Estimates from a network trained on simulations for known or invented materials.

Crystal & Space group & Case & Functional & Result \\
\hline
La3CeI12 & C2/m & (110) surface & ML-DFT-r2SCAN & adsorption energy of H2O by r2SCAN -0.8 eV \\
CoNi (210) surface & Pnma, #62 & - & ML-RPBE & adsorption energy of OH by RPBE -0.1 eV \\
ZrMnSn & Pnma & (010) surface & an ML model of the study of adsorption in HSE06 (starting from r2SCAN+rVV10's structures) & adsorption energy of CO by HSE06 -2.2 eV \\
HfTiBiAs & P-6m2 & (10-11) surface & ML-DFT-r2SCAN & adsorption energy of S by r2SCAN -2.8 eV \\
Ge2Mo (111) surface & P4bm, #100 & - & ML-DFT-r2SCAN & adsorption energy of Cl by r2SCAN -1.3 eV \\
Mo6Y5 (010) surface & Cmmm, #65 & - & ML-RPBE & adsorption energy of N by RPBE -2.0 eV \\
Be2Ni3Tc3 (001) surface & P4mm, #99 & - & ML-RPBE & adsorption energy of N by RPBE -1.1 eV \\
HgIn2P4Sn (102) surface & I-42m, #121 & - & ML-RPBE & adsorption energy of O by RPBE 0.5 eV \\